Rough figures, taken from calculations and perturbed at random

- 4H-SiC (P63mc), B on C's site next to a vacancy of Si: approximate HSE06 (remark: B_C–v_Si(-2) can rearrange into a lower defect; B_C–v_Si can rearrange into a lower defect) ε(2-/3-) − E_v 2.53 eV
- monoclinic HfO2 (P21/c), Sc on Hf's site next to Zr on Hf's site: approximate HSE06 binding energy (E_F at midgap, energy cost of separating the pair) 0.2 eV
- HfZrO4 (Pc, #7), Y-Ta pair (Y_Hf–Ta_Hf), long-range-ordered alloy: approximate HSE06 (remark: some electrons of Ta_Hf–Y_Hf(-4) may be the host's own) ε(-/4-) − E_v 5.96 eV
- cubic Y2O3, Si-F pair (Si_Y–F_O): approximate HSE06 E_c − ε(0/-) 0.62 eV
- wurtzite GaN, Si-Ge pair (Si_Ga–Ge_Ga): approximate HSE06 binding energy (E_F at midgap, energy cost of separating the pair) -0.26 eV
- hexagonal BN, C-B pair (C_N–B_N): approximate HSE06 binding energy (E_F at midgap, energy cost of separating the pair) 0.43 eV
- zincblende GaP (F-43m, #216), Zn-O pair (Zn_Ga–O_P): approximate HSE06 ε(0/2-) − E_v 2.57 eV
- ZB GaAs, Si-In pair (Si_As–In_Ga): approximate HSE06 (remark: In_Ga–Si_As(0) may not be converged) binding energy (neutral defects, energy cost of separating the pair) 0.1 eV
- β-Ga2O3 (C2/m), Ti on Ga's site next to Zn on Ga's site: approximate HSE06 binding energy ((Ti_Ga–Zn_Ga)[0] formed from Ti_Ga[+] + Zn_Ga[-], energy cost of separating the pair) 0.5 eV
- zircon-type HfSiO4, H-N pair (H_i–N_O): approximate HSE06 (remark: N_O–H_i(-2) is lower with its parts further apart) binding energy (E_F at the CBM, energy cost of separating the pair) -0.43 eV
- Al2O3 (C2/m, #12), Ga hopping between interstitial positions, θ-phase, 1+ charge state: approximate r2SCAN migration barrier along [0 1 0] 0.55 eV
- alpha-quartz GeO2 (P3_121, #152), Si-Al pair (Si_Ge–Al_Ge): approximate HSE06 binding energy ((Al_Ge–Si_Ge)[0] formed from Al_Ge[0] + Si_Ge[0], energy cost of separating the pair) 0.23 eV